# Values estimated by a neural network for real and hypothetical materials

With ML-r²SCAN+U and HSE06, we obtain for ZnNiMn3O8 in R-3m a static dielectric constant of 12.3. With ML-r²SCANh, we obtain for Sc3AlN4 in P-43m a static dielectric constant of 11.9. With ML-r²SCAN, we obtain for Rb2PdH4 in P42/mnm a static dielectric constant of 5.35. Calculations on SnGa2F8 in C2/m with ML-r²SCAN and r²SCAN+rVV10 yield a static dielectric constant of 21.6.